# Predictions of a model fitted to DFT for materials that may not exist

SrCaMo$_{4}$O$_{10}$ (space group P2$_{1}$/c) by ML-r2SCAN → formation energy from the elements -2.4 eV/atom